Estimated by a model fitted to DFT

{"formula": "bixbyite Y2O3", "case": "Ca_Y-P_Y complex", "xc": "ML-HSE06", "complex binding energy, Ca_Y(0) + P_Y(+2) → Ca_Y–P_Y(+2) [eV]": 0.68}
{"formula": "HfZrO4", "sg": "Pc", "case": "Ti_Hf substitutional defect as a nearest neighbour of Se on the O sublattice, an ordered alloy", "xc": "ML-HSE06", "binding energy (positive if they attract) (Se_O(+2) + Ti_Hf(0) → Se_O–Ti_Hf(+2)) [eV]": 0.99}
{"formula": "tungstenite (WS2)", "sg": "P63/mmc", "case": "Cu on W's site next to Se on S's site", "xc": "ML-HSE06", "pair binding energy (Cu_W(-3) + Se_S(0) → Cu_W–Se_S(-3)) [eV]": -0.06}
{"formula": "alpha-SnO", "sg": "P4/nmm", "case": "As at a site normally held by O and Mn substituting for Sn side by side", "xc": "surrogate HSE06", "E_B (neutral) [eV]": 0.94}
{"formula": "zinc-blende GaAs", "case": "nitrogen substituting for arsenic beside carbon in place of one gallium atom", "xc": "surrogate HSE06", "energy lowering upon pairing, C_Ga(+1) + N_As(0) → C_Ga–N_As(+1) [eV]": -0.09}
{"formula": "α-Al2O3", "case": "lithium substituting for aluminum beside a beryllium atom occupying an aluminum site", "xc": "ML-estimated HSE06", "binding energy associated with Be_Al(0) + Li_Al(0) → Be_Al–Li_Al(0) [eV]": 0.93}
{"formula": "wurtzite ZnO", "sg": "P63mc", "case": "barium in place of one zinc atom paired with a missing oxygen atom", "xc": "ML-predicted HSE06", "stabilization energy of the pair in Ba_Zn(0) + v_O(+2) → Ba_Zn–v_O(+2) [eV]": 0.9}
{"formula": "monoclinic HfO2", "sg": "P21/c", "case": "B replacing a Hf atom next to substitutional Te on the O sublattice", "xc": "ML-predicted HSE06", "binding energy of the pair in charge state +3 [eV]": 4.74}
{"formula": "zinc-blende InP", "sg": "F-43m", "case": "substitutional Sn on the In site next to an extra Cl atom between lattice sites", "xc": "surrogate HSE06", "binding energy with pair and constituents neutral [eV]": 1.05}
{"formula": "rock-salt MgO", "case": "complex of a carbon atom at an interstitial site and interstitial iron", "xc": "ML-HSE06", "neutral complex dissociation energy [eV]": 1.91}
{"formula": "zinc-blende ZnS", "case": "N on S's site next to interstitial Mn", "xc": "estimated HSE06", "binding energy with the Fermi level at the conduction band's bottom [eV]": 0.34}
{"formula": "wurtzite AlN", "case": "Fe_Al substitution next to a Fe_Al substitution", "xc": "ML-HSE06", "binding energy with pair and constituents neutral [eV]": 0.2}
{"formula": "wurtzite GaN", "sg": "P63mc", "case": "Zr_Ga substitutional defect and one Mo atom in place of a host Ga atom on neighbouring sites", "xc": "estimated HSE06", "binding energy (attraction positive) for Mo_Ga(+3) + Zr_Ga(+1) → Mo_Ga–Zr_Ga(+4) [eV]": -1.33}
{"formula": "molybdenite (MoS2)", "sg": "P63/mmc", "case": "Re replacing a Mo atom next to a Re atom occupying a Mo site", "xc": "ML-HSE06", "binding energy associated with Re_Mo(+1) + Re_Mo(+1) → Re_Mo–Re_Mo(+2) [eV]": -0.55}
{"formula": "diamond", "case": "single Cu interstitial immediately neighbouring the F-on-C substitution", "xc": "estimated HSE06", "complex binding energy, F_C(-1) + Cu_i(-1) → F_C–Cu_i(-2) [eV]": 4.66}
{"formula": "bixbyite In2O3", "sg": "Ia-3", "case": "nearest-neighbour pair of one Se atom in place of a host O atom and the Al-on-In substitution", "xc": "surrogate HSE06", "charge-neutral pair binding energy [eV]": 0.38}
{"formula": "h-BN", "sg": "P63/mmc", "case": "one C atom in place of a host N atom as a nearest neighbour of Zr substituting for B", "xc": "ML-HSE06", "binding energy of the pair in charge state 0 [eV]": 1.79}
{"formula": "germanium", "case": "C on Ge's site next to Te on Ge's site", "xc": "ML-predicted HSE06", "binding energy, neutral complex from neutral partners [eV]": 0.42}
{"formula": "CuAu-I ordered InGaAs2", "sg": "P-4m2", "case": "V_As-N_i complex, an ordered alloy", "xc": "ML-HSE06", "binding energy of the complex formed via v_As(+1) + N_i(0) → v_As–N_i(+1) [eV]": 1.59}
{"formula": "zinc-blende AlAs", "sg": "F-43m", "case": "nearest-neighbour configuration of a single N interstitial and interstitial Ni", "xc": "estimated HSE06", "energy released by the reaction N_i(-1) + Ni_i(0) → N_i–Ni_i(-1) [eV]": 0.56}
{"formula": "Si2N2O", "sg": "Cmc21", "case": "W_Si-V_Si pair", "xc": "ML-estimated HSE06", "complex binding energy, W_Si(+1) + v_Si(0) → W_Si–v_Si(+1) [eV]": 2.13}
{"formula": "monoclinic ZrO2", "sg": "P21/c", "case": "Cd on the Zr site paired with a Si atom occupying a Zr site", "xc": "surrogate HSE06", "binding energy (positive if they attract) (Fermi level at mid-gap) [eV]": 0.63}
{"formula": "zinc-blende ZnTe", "case": "Ga_Zn-Ge_Zn pair", "xc": "ML-HSE06", "binding energy (positive if they attract) (Ga_Zn(-1) + Ge_Zn(0) → Ga_Zn–Ge_Zn(-1)) [eV]": 0.14}
{"formula": "4H-SiC", "sg": "P63mc", "case": "B_C-F_i pair", "xc": "surrogate HSE06", "stabilization energy of the pair in B_C(-1) + F_i(-1) → B_C–F_i(-2) [eV]": -0.35}
{"formula": "bixbyite Sc2O3", "case": "nearest-neighbour configuration of an interstitial Cl atom and one N atom in place of a host O atom", "xc": "estimated HSE06", "complex binding energy, N_O(-1) + Cl_i(+1) → N_O–Cl_i(0) [eV]": 1.25}
{"formula": "wurtzite BeO", "case": "Li at an interstitial site immediately neighbouring the P-on-Be substitution", "xc": "ML-HSE06", "binding energy at E_F = mid-gap [eV]": -0.62}
{"formula": "ceria (CeO2)", "sg": "Fm-3m", "case": "first-neighbour pair formed by Te occupying one O site and Fe at a site normally held by Ce", "xc": "surrogate HSE06", "pair binding energy (Fe_Ce(-3) + Te_O(0) → Fe_Ce–Te_O(-3)) [eV]": 1.5}
{"formula": "HfSiO4", "sg": "I41/amd", "case": "Ta on Si's site next to interstitial H", "xc": "ML-estimated HSE06", "charge-neutral pair binding energy [eV]": 3.79}
{"formula": "alpha-quartz SiO2", "case": "scandium substituting for silicon next to a copper atom at an interstitial site", "xc": "surrogate HSE06", "binding energy for Sc_Si(0) + Cu_i(+1) → Sc_Si–Cu_i(+1) [eV]": 2.65}
{"formula": "fluorite CaF2", "case": "complex of substitutional Hf on the Ca sublattice and Hf on the Ca site", "xc": "ML-estimated HSE06", "binding energy of the +2 complex [eV]": 0.4}
{"formula": "anatase TiO2", "sg": "I41/amd", "case": "nearest-neighbour pair of Si occupying one Ti site and the Lu-on-Ti substitution", "xc": "surrogate HSE06", "binding energy for E_F pinned at mid-gap [eV]": 0.14}
{"formula": "rutile SnO2", "sg": "P42/mnm", "case": "Sb_Sn substitution next to a C_i interstitial", "xc": "estimated HSE06", "reaction energy gain for Sb_Sn(+1) + C_i(+4) → Sb_Sn–C_i(+5) [eV]": -1.57}